Neural-network predictions for possibly hypothetical materials (not simulated directly)

BrFITl3 (P2_1/m), (10-1) surface plane, from the bulk band edges; ML-r²SCAN; E_vac − E_VBM 5.52 eV
MoO2F2 (R3c); ML-r²SCAN+rVV10; formation enthalpy -2.41 eV per atom
P42/nmc ZrO2(101) on I-42d CuInTe2(001); ML-r²SCAN+rVV10 with HSE06 band edges; ΔEv (ZrO2 relative to CuInTe2) -3.31 eV
Cu2NbO4Y (Pnnm); ML-r²SCAN (remark: without LO-TO splitting); highest phonon wavenumber at q = 0 (without LO–TO splitting) 739 1/cm
Cu3O6Sc (P6_3mc), for T = 300 K; ML-r²SCAN; lattice thermal conductivity κ_pure of isotopically pure material 9.5 W/(m K)
Sc8Ga (I4/mmm), (001) surface; ML-r²SCAN; work function Φ 3.31 eV
glassy Se34S66; ML-r²SCAN with HSE06's shift (remark: a learned potential made the glass; this method failed a lab check); estimated band gap energy by the Tauc method 2.04 eV
C10H2F4 (P2_1/c); ML-r²SCAN+rVV10; electron band mass 3.9 m_0
amorphous Al65Ge28Zr7 oxide; ML-r²SCAN+rVV10 (remark: a learned potential made the glass); modulus of elasticity 133 GPa
amorphous SiO2/HfO2 stack with an oxide layer whose cations are 50% barium and 50% scandium at a combined areal density of 10.9×10¹⁴ cm⁻²; ML-r²SCAN (remark: a learned potential made the glass; this method failed a lab check; the HfO2 is largely crystalline); gate threshold voltage shift -0.869 V
monolayer GeS on In(001); ML-r²SCAN+rVV10; unrelaxed separation energy per unit area 0.46 J/m2
Ca2Si (dicalcium silicide) (Pnma), (001) surface plane; ML-r²SCAN; E_vac − E_VBM 2.67 eV
CsMo2O11P2 (Pmmm); ML-HSE; estimated E_gap 1.99 eV
In4O9Sr3 (Cmm2); ML-r²SCAN; electron band mass 0.31 m_0
YbCu8As4 (R3m); ML-r²SCAN; formation enthalpy -0.21 eV per atom
RuAl(110)/LaPO4(010) stack; ML-r²SCAN+rVV10 (remark: this method failed a lab check); W_sep 0.69 J/m2
Ge3Pt2Sc3 (P-62m); ML-r²SCAN; resistivity ρ at 300 K 34.0 uOhm cm
glassy 46.9TiO2·25GeO2·24PbO·4.2Nb2O5; ML-r²SCAN with HSE06's shift (remark: a learned potential made the glass; this method failed a lab check); estimated band gap energy by the Tauc method 3.92 eV
Si3N4 (silicon nitride) (P31c), Fe-for-Si substitution; an ML model of the study of a defect (r²SCAN, against HSE06's band edges) (remark: further charges may be stable); defect formation energy (DFE) with EF at the center of the band gap, under defect-favoring growth conditions 1.67 eV
glassy Ge10Te90; ML-r²SCAN+D3 (remark: a learned potential made the glass); estimated gap without tail states 0.88 eV
BiKO5S (P2_1/c); ML-r²SCAN; electron band mass 1.49 m_0
interface of LaGa0.5Lu0.5O3 with LaSc0.75Lu0.25O3 grown on CaHfO3(001); an ML model of a dielectric-dependent hybrid + SOC (remark: this method failed a lab check); ΔEv (LaGa0.5Lu0.5O3 relative to LaSc0.75Lu0.25O3) -0.04 eV
Ag(111)/single-layer HfS2; ML-r²SCAN+rVV10 with HSE06 band edges (remark: this method failed a lab check); n-SBH 0.24 eV
FeZrTe (F-43m); ML-r²SCAN; static dielectric constant ε0 32.6
AlLaN2O2Y4 (P2_1/m), (001) surface plane; ML-r²SCAN+rVV10; surface energy 1.09 J/m2
Co2GaSbTa2 (I-42d), (001) surface plane; ML-RPBE; energy of carbon adsorption with the revised Perdew–Burke–Ernzerhof (RPBE) functional 1.47 eV
glassy Y0.54Si0.4Al0.06O1.035N0.443; ML-r²SCAN (remark: a learned potential made the glass); estimated bandgap with tail states 3.43 eV
ZnSe0.9375Te0.0625/Al0.4375Ga0.5625As0.75Sb0.25 on Hg0.0625Mg0.9375S(110); ML-HSE06 + SOC (remark: this method failed a lab check); ΔEc (Al0.4375Ga0.5625As0.75Sb0.25 relative to ZnSe0.9375Te0.0625) 0.29 eV
Ir3Co gate on amorphous ZrO2; ML-r²SCAN (remark: a learned potential made the glass; this method failed a lab check); gate electrode EWF 4.79 eV
glassy Al31S69; ML-r²SCAN (remark: a learned potential made the glass); static k value 7.9
interface of AlGaSb (Al content 56.25%) with InGaAs (In content 87.5%) grown on InP(001); ML-HSE06 + SOC (remark: this method failed a lab check); ΔEc (In0.875Ga0.125As relative to Al0.5625Ga0.4375Sb) -1.05 eV
B8InLa4O24Sc3 (Pmc2_1); ML-HSE; estimated E_gap 5.87 eV